Rough figures, taken from calculations and perturbed at random.

Result for a silicon–vacancy defect pair (SiIn–VO) in bixbyite In2O3, approximate DFT-r2SCAN level, minimum computed energy of the pair at 4.98 Å relative to the pair at its shortest separation (total charge +3): 0.29 eV.
Our approximate DFT-r2SCAN estimate of the pair binding energy for N_O^{×} + O_N^{•} -> (N_O–O_N)^{•} (> 0 is attractive) for N on O's site next to O on N's site in Si2N2O (Cmc21) is about 0.2 eV.
The approximate PBE0 functional places the pair binding energy for Ca_Hf′′ + N_O^{••••} -> (Ca_Hf–N_O)^{••} (> 0 is attractive) for a calcium–nitrogen defect pair (CaHf–NO) in monoclinic HfO2 at about 2.69 eV.
For monoclinic V2O5(001) covered by tetragonal KN3(100), approximate r2SCAN+rVV10 with HSE06 band edges gives the conduction band offset ΔE_c (positive if lower in the substrate) as about 4.5 eV.
Here the valence band offset ΔE_v (positive if lower in the second layer) for the interface of Al0.1875In0.8125Sb with Al0.3125In0.6875Sb (substrate: InAs0.0625Sb0.9375(001)) is given by approximate HSE06 + spin-orbit coupling as about -0.06 eV.
Within approximate DFT-HSE06, the pair binding energy for neutral defects (> 0 is attractive) for a sulfur–vacancy defect pair (SN–VN) in wurtzite GaN (No. 186) comes to 1.52 eV.
Within the approximate r2SCAN+rVV10 with HSE06 band edges approximation, the conduction band offset ΔE_c (positive if lower in the substrate) for orthorhombic Ag3AsS4(010) covered by trigonal La2O3(0001) takes the value about 2.5 eV.
Approximate DFT-HSE06 migration energy along [0 1 0] for vacancy-assisted diffusion of substitutional carbon on oxygen sites in tetragonal HfSiO4 (No. 141, zircon-type, 2- charge state) (remark: At the highest saddle the closed shell isn't the lowest electronic state): about 4.41 eV.
Using approximate DFT-r2SCAN, we find that the trap level E_t − E_v (0/−) for a tellurium–vacancy defect pair (TeAs–VIn) in CuAu-type In0.5Ga0.5As (ordered alloy structure) is -0.2 eV.
The approximate DFT-r2SCAN data give the trap level E_t − E_v (0/2−) for a carbon–phosphorus defect pair (CN–PSi) in sinoite (Si2N2O) as about 5.35 eV.
[approximate DFT-r2SCAN] The trap level E_t − E_v (2+/0) for a silicon–hydrogen defect pair (Si_N–H_i) in β-Si3N4 is 1.19 eV.
